ML-r²SCAN+rVV10 with HSE06 band edges predicts that cubic ScPdSb(100) grown on orthorhombic BaZnOS(010) has a valence band offset (film relative to the substrate) of 2.90 eV. ML-DFT (r2SCAN) predicts that the (2 1 0) facet of Ag3VTe4 (silver vanadium telluride) (P-43m) has a surface formation energy of 0.35 J m⁻². ML-r²SCAN+rVV10 gives amorphous Si0.5Sb0.08Se0.42 (remark: a learned potential made the glass) a Young's modulus E of 35.1 GPa. ML-r²SCAN on a learned potential's paths gives interstitial gallium (Ga_{i}) diffusion in Ti-Ga compound TiGa2 (Cmcm) (path: the easiest) an activation barrier for hopping of 0.27 eV.